According to ML-HSE06, Co8NiSi4B2 [I-42m] has an estimated band gap of 0.00 eV.
According to ML-HSE06, Sc2NiC5 [Pbca] has an estimated band gap of 0.00 eV.